Predictions of a model fitted to DFT for known or invented materials:

Calculations on the interface of InGaP (31.25% In) with AlGaAs (81.25% Al), pseudomorphic on AlAs(110) with ML-HSE06 + spin-orbit coupling (remark: this method failed a lab check) yield a conduction band step from In₀.₃₁₂₅Ga₀.₆₈₇₅P to Al₀.₈₁₂₅Ga₀.₁₈₇₅As of 0.06 eV.
Calculations on the interface of ZnSTe (93.75% Te) with In₀.₈₁₂₅Ga₀.₁₈₇₅As₀.₃₁₂₅P₀.₆₈₇₅, pseudomorphic on In₀.₅₅₅Ga₀.₄₄₅As(001) with ML-HSE06 + spin-orbit coupling (remark: this method failed a lab check) yield a conduction band step from ZnS₀.₀₆₂₅Te₀.₉₃₇₅ to In₀.₈₁₂₅Ga₀.₁₈₇₅As₀.₃₁₂₅P₀.₆₈₇₅ of -1.13 eV.
Calculations on the interface of InGaAs (81.25% In) with AlGaSb (50% Al), pseudomorphic on InAs(110) with ML-HSE06 + spin-orbit coupling (remark: this method failed a lab check) yield a conduction band step from In₀.₈₁₂₅Ga₀.₁₈₇₅As to Al₀.₅Ga₀.₅Sb of 1.32 eV.
Calculations on the interface of Ge with In₀.₄₃₇₅Al₀.₅₆₂₅As₀.₃₇₅P₀.₆₂₅, pseudomorphic on Si(001) with ML-HSE06 + spin-orbit coupling (remark: this method failed a lab check) yield a conduction band step from Ge to In₀.₄₃₇₅Al₀.₅₆₂₅As₀.₃₇₅P₀.₆₂₅ of -0.13 eV.